# Neural-network predictions for materials that may not exist

With ML-r2SCAN+rVV10, we obtain for a hexagonal WC(10$\bar{1}$1)/InSe(0001) (P6$_3$/mmc) stack a minimum distance across the interface d$_{min}$ of 2.54 Å.

With ML-r2SCAN+rVV10, we obtain for BiCa$_2$ (space group P2) a vibrational free energy F$_{vib}$ at T = 50 K of 20.9 meV per atom.

With ML-r2SCAN+SOC, we obtain for SiP$_4$H$_8$ (space group P2$_1$/c) a r2SCAN-calculated gap including spin-orbit effects of 3.68 eV.

With ML-r2SCAN+rVV10 and r2SCAN, we obtain for AlInNa$_2$Te$_2$Se$_2$ (space group C2) a polaron mass for holes of 0.99 m0.

With ML-r2SCAN, we obtain for Ga$_6$NbV (space group P4/mmm) a R(450 nm) of 55.7 %.

With ML-r2SCAN+rVV10, we obtain for ZnMg$_2$O$_3$ (space group R3m) a density of 3.92 g/cm3.

With ML-r2SCAN, we obtain for Al$_4$Co$_4$Mg (space group P4$_2$/n) a density of states at the Fermi energy of 0.311 per eV per atom.

With ML-r2SCAN+U, we obtain for AgPbF$_5$ (space group P2$_1$2$_1$2$_1$) (for T = 300 K) a κ$_{lat}$ (c axis) of 0.91 W m⁻¹ K⁻¹.

With ML-r2SCAN+rVV10, we obtain for TiGeTe$_6$ (space group C2/m) a Debye temperature from the mean phonon frequency of 232 K.

With ML-HSE06, we obtain for C10H12MnV2O8S2 (space group P21/c) an estimated E$_g$^SOC of 2.85 eV.

Calculations on GaIn$_5$Zr$_6$ (space group Cmmm) with ML-r2SCAN yield a real part ε$_1$ of the complex permittivity for 633 nm light of 3.2.

With ML-r2SCAN shifted to the HSE06 gap, we obtain for NaGeNbO$_5$ (space group C2/c) a threshold energy for direct absorption of 10 per micrometer of 5.17 eV.